Estimated by a model fitted to DFT

Within estimated r²SCAN+rVV10, Ccce AuSn4(110) on Fm-3m ZrN(100) is found to have an ideal work of separation (W_sep) of 1.3 J m⁻².

Within estimated r²SCAN+rVV10, cubic NbIr3(100) with a tetragonal CoGa3(001) overlayer is found to have an ideal work of separation (W_sep) of 4.8 J m⁻².

cubic CoSi2(110) with a cubic HfIr3(111) overlayer was studied in estimated r²SCAN+rVV10, where its ideal work of separation (W_sep) equals 4.7 J m⁻².

hexagonal MoP(0001) with a cubic ScSe(100) overlayer was studied in estimated r²SCAN+rVV10, where its ideal work of separation (W_sep) equals 2.6 J m⁻².

P6/mmm YCu5(10-10) on R-3m B6O(01-12) was studied in estimated r²SCAN+rVV10 (remark: this method failed a lab check: work of separation), where its ideal work of separation (W_sep) equals 3.6 J m⁻².

Within estimated r²SCAN+rVV10, Pm-3m Ti3AlC(100) on P63mc MoN(10-10) is found to have an ideal work of separation (W_sep) of 4.6 J m⁻².

orthorhombic RuAl2(001) with a hexagonal Ti3AlC2(0001) overlayer was studied in estimated r²SCAN+rVV10 (remark: this method failed a lab check: work of separation), where its ideal work of separation (W_sep) equals 4.2 J m⁻².

La(111) on Mo2C(101) (ζ-Fe2N structure) was studied in estimated r²SCAN+rVV10 (remark: this method has passed no lab check, and failed one on pairs that react), where its separation work equals 3.2 J m⁻².

Within estimated r²SCAN+rVV10, cubic TbZn(110) with a hexagonal Os(10-10) overlayer is found to have an ideal work of separation (W_sep) of 4.1 J m⁻².

Within estimated r²SCAN+rVV10, cubic SrN2O6(111) with a tetragonal NbPd3(112) overlayer (remark: this method failed a lab check: work of separation) is found to have an ideal work of separation (W_sep) of 0.7 J m⁻².

Within estimated r²SCAN+rVV10, tetragonal BaTe2(101) with a tetragonal Sr2TiO4(001) overlayer is found to have an ideal work of separation (W_sep) of 0.5 J m⁻².

Within estimated r²SCAN+rVV10, orthorhombic SrZnO2(101) with a tetragonal Hf2Si(001) overlayer (remark: this method failed a lab check: work of separation) is found to have an ideal work of separation (W_sep) of 2.4 J m⁻².